Estimated by a model fitted to DFT

The Ca_Ga-Ti_Ga complex in zinc-blende GaAs was studied in ML-predicted HSE06, where its complex binding energy for total charge -1 equals 0.06 eV.
Substitutional P on the Zn site immediately neighbouring the Mn-on-Zn substitution in wurtzite ZnO was studied in estimated HSE06, where its binding energy for Mn_Zn(0) + P_Zn(+3) → Mn_Zn–P_Zn(+3) equals 0.29 eV.
S on O's site next to interstitial Fe in β-Ga2O3 was studied in ML-HSE06, where its charge-conserving binding energy for S_O(0) + Fe_i(+1) → S_O–Fe_i(+1) equals -0.01 eV.
The Nb-on-Al substitution directly beside a single Ga atom replacing Al in α-Al2O3 was studied in ML-HSE06, where its fixed-charge binding energy for Ga_Al(0) + Nb_Al(-1) → Ga_Al–Nb_Al(-1) equals 0.34 eV.
N on As's site next to a vacancy of In in In0.5Ga0.5As, with In and Ga in alternate (001) planes (the real alloy is mostly random) was studied in surrogate HSE06, where its association energy for N_As(0) + v_In(-2) → N_As–v_In(-2) equals 0.36 eV.
Within ML-predicted HSE06, interstitial Mn paired with substitutional Cu on the Ce site at nearest-neighbour distance in ceria (CeO2) (space group Fm-3m) is found to have a charge-neutral pair binding energy of 5.62 eV.
The nearest-neighbour pair of Fe at a site normally held by Hf and an interstitial Li atom in m-HfO2 was studied in ML-predicted HSE06, where its charge-conserving binding energy for Fe_Hf(-1) + Li_i(+1) → Fe_Hf–Li_i(0) equals 0.68 eV.
C on O's site next to interstitial F in cuprite Cu2O was studied in ML-estimated HSE06, where its pair binding energy (C_O(-1) + F_i(-1) → C_O–F_i(-2)) equals -0.23 eV.
A nearest-neighbor pair of S replacing an O atom and substitutional Cd on the Si sublattice in alpha-quartz SiO2 (space group P3221) was studied in surrogate HSE06, where its binding energy (positive if they attract) (Fermi level at mid-gap) equals 1.25 eV.
C on Si's site next to In on Si's site in beta-Si3N4 was studied in ML-HSE06, where its binding energy (positive if they attract) (between neutral defects) equals 1.29 eV.
A Fe atom at an interstitial site next to a N_i interstitial in monoclinic ZrO2 was studied in ML-HSE06, where its binding energy of the neutral pair equals 2 eV.
Within ML-HSE06, F on Si's site next to Mg on Si's site in 4H-SiC (space group P63mc) is found to have a binding energy with the Fermi level at the conduction band's bottom of 0.42 eV.
The Be_In-Mo_In pair in zinc-blende InP was studied in estimated HSE06, where its binding energy for all-neutral constituents equals 1.4 eV.
Within estimated HSE06, one Co atom in an interstitial position and a single Pd atom replacing Si side by side in silicon is found to have a binding energy when E_F lies at the valence band's top of 0.19 eV.
Within ML-predicted HSE06, a vacancy of Ge next to interstitial Fe in α-Ge is found to have a binding energy with the Fermi level at the conduction band's bottom of 1.55 eV.
Sc in place of one La atom beside a Cl atom occupying an O site in hexagonal La2O3 was studied in ML-HSE06, where its binding energy evaluated at mid-gap equals 0.69 eV.
The Ba_Mg substitutional defect and the Al_Mg substitutional defect on neighbouring sites in MgO (space group Fm-3m) was studied in surrogate HSE06, where its equilibrium binding energy at mid-gap equals 0.19 eV.
Within ML-HSE06, substitutional Sn on the Al sublattice paired with Zn substituting for Al in 2H-AlN is found to have a pair binding energy for a Fermi level at the valence band's top of -0.03 eV.
Within ML-estimated HSE06, interstitial F beside Y at a Ga site in wurtzite GaN is found to have a E_B (neutral) of 0.71 eV.
Within surrogate HSE06, a La_Mo substitution paired with a Li_i interstitial in bulk 2H-MoS2 is found to have a complex binding energy with E_F at the valence band's top of 0.24 eV.
Within ML-estimated HSE06, a complex of Al replacing a Zn atom and Hf at a Ga site in InGaZnO4 (space group P2/m) (an ordered alloy) is found to have a binding energy (positive if they attract) (Al_Zn(+1) + Hf_Ga(+1) → Al_Zn–Hf_Ga(+2)) of -0.22 eV.
C on the Ti site next to an extra, interstitial Na atom in anatase (TiO2) was studied in estimated HSE06, where its pair binding energy at total charge +2 equals 0.52 eV.
Ga on C's site next to interstitial C in C (space group Fd-3m) was studied in estimated HSE06, where its neutral binding energy equals 3.04 eV.
The nearest-neighbour pair of Li substituting for Ti and the C-on-O substitution in tetragonal SrTiO3 was studied in surrogate HSE06, where its binding energy (positive if they attract) (Fermi level at the conduction band's bottom) equals -0.79 eV.